Machine-learning estimates, not calculations

4H-SiC in P6₃mc, nearest-neighbor Fᵢ–Crᵢ pair | estimated HSE06 (remark: shallow levels aren't counted) | transition level below conduction band (+1/0) 1.58 eV
C in Fd-3m, Ge on C's site next to interstitial Li | ML-estimated HSE06 (remark: shallow levels aren't counted) | transition level below conduction band (0/-1) 1.05 eV
wurtzite GaN in P63mc, Ti on Ga's site next to interstitial Be | surrogate HSE06 (remark: shallow levels aren't counted) | transition level below conduction band (+2/+1) 0.32 eV
ordered Hf₀.₅Zr₀.₅O₂ in Pc, nearest-neighbor Naᵢ–Fᵢ pair, ordered alloy structure | ML-estimated HSE06 (remark: shallow levels aren't counted) | transition level below conduction band (0/-2) 0.18 eV
hexagonal BN, nearest-neighbor V_B–N_B pair | ML-estimated HSE06 (remark: shallow levels aren't counted) | transition level below conduction band (-2/-3) 0.29 eV
AlN, nearest-neighbor V_Al–Te_N pair | ML-predicted HSE06 (remark: shallow levels aren't counted) | transition level below conduction band (0/-2) 2.56 eV
beta-Ga₂O₃, nearest-neighbor Oᵢ–Gaᵢ pair | estimated HSE06 (remark: shallow levels aren't counted) | transition level below conduction band (+3/+1) 2.46 eV
zinc-blende ZnS, nearest-neighbor Coᵢ–Ba_Zn pair | ML-HSE06 (remark: shallow levels aren't counted) | transition level below conduction band (+2/+1) 2.7 eV